Rough figures, taken from calculations and perturbed at random.

[approximate DFT-r2SCAN] The dopant–vacancy binding energy (positive for a bound pair) for Cu migration by the vacancy mechanism in Rh (Fm-3m, fcc, on Rh's site, paired with a vacancy of Rh) is 0.0 eV.
Going by approximate DFT-r2SCAN, the dopant–vacancy binding energy (positive for a bound pair) for copper-vacancy-assisted migration of copper-site vanadium in Cu (copper) should be about 0.0 eV.
This section concerns rhodium-vacancy-assisted migration of rhodium-site germanium in Rh (rhodium), whose dopant–vacancy binding energy (positive for a bound pair) in approximate DFT-r2SCAN is 0.21 eV.
The approximate DFT-r2SCAN value of the dopant–vacancy binding energy (positive for a bound pair) for tantalum-vacancy-assisted migration of tantalum-site niobium in bcc tantalum (Im-3m, cubic) is -0.05 eV.
At the approximate DFT-r2SCAN level, the dopant–vacancy binding energy (positive for a bound pair) for rhodium-vacancy-assisted migration of rhodium-site vanadium in Rh (rhodium) is -0.12 eV.
System: copper-vacancy-assisted migration of copper-site ruthenium in Cu (copper); functional: approximate DFT-r2SCAN; dopant–vacancy binding energy (positive for a bound pair): about 0.01 eV.
In the case of molybdenum-vacancy-assisted migration of molybdenum-site zinc in Mo (molybdenum), the dopant–vacancy binding energy (positive for a bound pair) from approximate DFT-r2SCAN is about 0.2 eV.
Approximate DFT-r2SCAN puts the dopant–vacancy binding energy (positive for a bound pair) for Ta migration by the vacancy mechanism in Ru (P63/mmc, hcp, on Ru's site, paired with a vacancy of Ru) at 0.18 eV.
For the dopant–vacancy binding energy (positive for a bound pair) for aluminum-vacancy-assisted migration of aluminum-site tungsten in Al (aluminum), the approximate DFT-r2SCAN value is about 0.14 eV.
Checked the approximate DFT-r2SCAN dopant–vacancy binding energy (positive for a bound pair) for tantalum-vacancy-assisted migration of tantalum-site rhenium in bcc tantalum (Im-3m, cubic) and got about 0.19 eV.
The predicted dopant–vacancy binding energy (positive for a bound pair) for nickel-vacancy-assisted migration of nickel-site germanium in Ni (nickel), using approximate DFT-r2SCAN, is about 0.35 eV.
The approximate DFT-r2SCAN prediction for the dopant–vacancy binding energy (positive for a bound pair) of Au migration by the vacancy mechanism in Al (Fm-3m, fcc, on Al's site, paired with a vacancy of Al) is about 0.2 eV.
This section concerns niobium-vacancy-assisted migration of niobium-site manganese in Nb (niobium), whose dopant–vacancy binding energy (positive for a bound pair) in approximate DFT-r2SCAN is about 0.24 eV.
Based on approximate DFT-r2SCAN, the dopant–vacancy binding energy (positive for a bound pair) for niobium-vacancy-assisted migration of niobium-site rhenium in Nb (niobium) is estimated at 0.16 eV.
